# Machine-learning estimates for possibly hypothetical materials (not calculations)

With ML-DFT (r2SCAN), we obtain for a-Sr0.76Zn0.24O (remark: a learned potential made the glass) an εs of 14. Calculations on a-Sn0.66Sr0.34O1.66 with ML-DFT (r2SCAN) (remark: a learned potential made the glass) yield an εs of 14. With ML-DFT (r2SCAN), we obtain for a-Pb0.58Te0.42O1.42 (remark: a learned potential made the glass) an εs of 20. With ML-DFT (r2SCAN), we obtain for a-SiLuMgOxNy (Si:Lu:Mg = 81:16:3, O:N = 74:26) (remark: a learned potential made the glass) an εs of 7.0.